monoclinic Ag5 Mn1 (#12) | ML-DFT (r2SCAN) | stiffness matrix element C13: 72 GPa
orthorhombic Au2 Si6 W3 (#71) | ML-DFT (r2SCAN) | ρλ along the worst axis: 50.2 ×10⁻¹⁶ Ω m²